{"formula": "Cu9LaSn2S12", "sg": "#123", "xc": "ML-hybrid DFT (HSE06)", "estimated band gap including spin-orbit coupling [eV]": 0.1}